ML-r²SCAN+rVV10 gives a (01-11)-oriented surface of SrHg₂As₂ (P-3m1) an ionization potential (IP) of 4.05 eV.
ML-r²SCAN+rVV10 gives Ba₃Sb₆Rh₈S₂ (P-3) a heat of formation of -0.83 eV atom⁻¹.